Predictions of a model fitted to DFT for materials that may not exist

When glassy TeO2-SnO2-Ga2O3 (molar ratio 63:28.3:8.7) is calculated with ML-DFT-r2SCAN (remark: a learned potential made the glass), the static dielectric constant ε_0 is 16. We ran ML-r²SCAN+rVV10 on P6/mmm YbSi2(11-20) on P-3m1 CaMg2As2(0001) (remark: this method failed a lab check) and found that its ideal work of separation (W_sep) is 0.9 J/m2. We ran ML-r²SCAN+rVV10 with HSE06 band edges on the WSi2(110)/1L MoSe2 junction (remark: this method failed a lab check) and found that its n-type barrier height is 0.6 eV. When a stack with a mixed oxide of actinium (50%) and tin (50%) between amorphous SiO2 and amorphous HfO2 is calculated with ML-DFT-r2SCAN (remark: a learned potential made the glass; this method failed a lab check; the HfO2 is largely crystalline), the Vth change is -0.40 V. When a neutral O monovacancy (V(O)) in Li4 O5 W1 [P-1, no. 2] (in the oxygen-rich limit) is calculated with ML-r²SCAN+U, the E_f is 5.8 eV. We ran ML-r²SCAN+rVV10 on amorphous Si75Sr20P5 oxide (remark: a learned potential made the glass) and found that its E_form is -3.0 eV/atom. We ran ML-r²SCAN+rVV10 with HSE06 band edges on I41/amd MoB(001) on Pnma Sb2Se3(101) (remark: this method failed a lab check) and found that its n-type barrier height is 0.5 eV. We ran ML-r²SCAN+rVV10 on glassy Si0.82N0.08H0.1 (2.244 g/cc) (remark: a learned potential made the glass) and found that its E_form is 0.1 eV/atom. When the dilute limit of Y doping in face-centered cubic Ni is calculated with ML-DFT-r2SCAN, the impurity solution energy relative to its pure element is 0.7 eV. When As3 Cu1 Ge17 [Pm, no. 6] is calculated with ML-DFT-r2SCAN, the estimated bandgap is 0.0 eV. When In2 Si2 Zn1 [P-3m1, no. 164] is calculated with ML-DFT-r2SCAN, the electrical resistivity at 300 K is 29 micro-ohm cm. We ran ML-DFT-r2SCAN on W6SeS7 [P3m1] and found that its mean linear CTE at 300 K is 8 ppm/K. We ran ML-r²SCAN+rVV10 on Cs1 F6 Sr1 Y1 [P-31c, no. 163] and found that its CBM effective mass is 0.6 m_0. When a film of Pb3Ta on amorphous HfO2, interfacial oxygen 2 nm⁻² is calculated with ML-DFT-r2SCAN (remark: a learned potential made the glass), the rigid work of separation is 1.4 J/m2. We ran ML-r²SCAN+rVV10 on glassy Se42Sb39Ge19 (remark: a learned potential made the glass) and found that its E_form is -0.1 eV/atom. We ran ML-r²SCAN+rVV10 on Cu2 Pu1 Rb2 Te4 [C2/m, no. 12] and found that its estimated bandgap is 0.0 eV.